{"compound": "FeO3Pd", "space_group": "Pnma, no. 62", "method": "ML-r2SCAN+U and HSE06", "high-frequency dielectric constant ε_∞": 10.9}
{"compound": "Br5O2Ti3", "space_group": "Pnnm, no. 58", "method": "ML-r2SCAN", "E_f [eV/atom]": -2.05}
{"compound": "MoN2Ta", "space_group": "Pmmn, no. 59", "method": "ML-r2SCAN", "resistivity ρ at 300 K [μΩ cm]": 27.0}
{"compound": "Ce3Rb3S8Zr", "space_group": "R-3m, no. 166", "method": "ML-r2SCAN", "static dielectric constant κ": 13.3}
{"compound": "C2Sr(010) slab", "space_group": "C2/m, no. 12", "method": "ML-r2SCAN", "ionisation energy [eV]": 4.63}
{"compound": "Al2BaFr6S16W3(001) slab", "space_group": "Pc, no. 7", "method": "ML-r2SCAN+rVV10", "ionisation energy [eV]": 4.85}
{"compound": "AsCu2KSe4", "space_group": "P-42m, no. 111", "method": "ML-HSE06", "estimated VBM–CBM gap [eV]": 0.71}
{"compound": "Co2NiOs", "space_group": "Cmcm", "system": "(010) surface", "method": "ML-r2SCAN", "WF [eV]": 4.91}
{"compound": "film of Mo (110) on rhenium diboride-structured ReB2 (11−20)", "method": "ML-r2SCAN+rVV10", "remark": "this method failed a lab check", "interface separation energy [J m-2]": 5.67}
{"compound": "GeS4SnSr", "space_group": "P21/m, no. 11", "system": "point defect Sn_Ge, under the most favorable growth conditions for the defect", "method": "ML-r2SCAN+rVV10 with HSE06 band edges", "remark": "further charges may be stable", "defect formation energy with E_F halfway between the VBM and CBM [eV]": 0.50}
{"compound": "CsNb3O6", "space_group": "R-3, no. 148", "method": "ML-r2SCAN", "estimated VBM–CBM gap [eV]": 0.33}
{"compound": "crystalline HfTaN2/a-Al2O3 interface", "method": "ML-r2SCAN", "remark": "a learned potential made the glass", "unrelaxed interfacial separation energy per unit area [J m-2]": 1.06}